These calculated values have been blurred a little, so none is exact.

With exchange and correlation described by approximate HSE, the association energy (energy cost of separating the pair) for Fermi energy at the valence band edge for S on O's site next to Sn on Si's site in alpha-quartz SiO2 (P3221) (remark: S_O–Sn_Si(+3) may not be converged; S_O(+2) may not be converged; the host may rearrange around S_O(+2)) is 2.24 eV.
For Si₀.₅Ge₀.₅ on (110) Si with Bi substitution for either Ge or Si at the interface (1.19×10¹⁴ per cm²) (remark: the alloy is an ordered stand-in), the approximate HSE energy of segregation to the interface from within Si₀.₅Ge₀.₅ is about 0.00 eV.
The approximate r2SCAN+rVV10 with HSE06 band edges prediction for the conduction band lineup (Sb₂Te₂Se measured from PtSe₂) of a vertical Sb₂Te₂Se/PtSe₂ heterostructure of monolayers is -0.28 eV.
In the case of the B-doped a-Zr₀.₅₀Si₀.₅₀/Si contact (sample 3, dopant on Si site 1 in plane 1, with 4 Si neighbors), the electron barrier height shift from approximate r2SCAN (VASP, relaxed) is about 0.10 eV.
Approximate PBE0 predicts the association energy (energy cost of separating the pair) for Al_Si[0] + Hᵢ[+] ⇌ (Al_Si–Hᵢ)[+] for the H–Al complex (Hᵢ–Al_Si) in sinoite (disilicon dinitride oxide) to be about 0.76 eV.
We report the approximate r²SCAN lowest energy found at a separation of 4.71 Å relative to the nearest-neighbor pair (charge state 0) for the Si–C complex (Si_Al–C_As) in zinc-blende aluminum arsenide (#216) as 0.3 eV.
Applied to a vertical In2Se3-oct/GeSe heterostructure of monolayers (remark: unreliable, as it has next to no gap), approximate r2SCAN+rVV10 with HSE06 band edges gives the conduction band lineup (In₂Se₃-oct measured from GeSe) as about -1.31 eV.
System: a Σ7 (123) CSL boundary in rhodium with solute O in interstitial void 2; functional: approximate r2SCAN (Ansatz, on a learned potential's structure, mesh ang: 32); average segregation energy per defect: about -1.0 eV.
If you need the valence band lineup (In₀.₃₁₂₅Al₀.₆₈₇₅As₀.₅₆₂₅P₀.₄₃₇₅ measured from In₀.₅₆₂₅Al₀.₄₃₇₅P) for an In₀.₃₁₂₅Al₀.₆₈₇₅As₀.₅₆₂₅P₀.₄₃₇₅/In₀.₅₆₂₅Al₀.₄₃₇₅P heterostructure, pseudomorphic on GaAs(001), approximate HSE06 with spin–orbit coupling gives 0.1 eV.
Question: For Be on Al's site next to interstitial H in wurtzite AlN (P63mc), what is the (2-/0) defect level above the top of the valence band in approximate HSE? Answer: 4.01 eV.
Entry for Re solute in W at 400 K: approximate r²SCAN solute segregation energy at the strongest trapping site = about -0.25 eV.
